ML estimates for materials that may not exist (not calculations).

We ran ML-r2SCAN with HSE06's shift on amorphous 47.1Al2O3-42.6TiO2-10.3CaO (mol%) (remark: a learned potential made the glass; this method failed a lab check) and found that its estimated Tauc gap is 4.4 eV.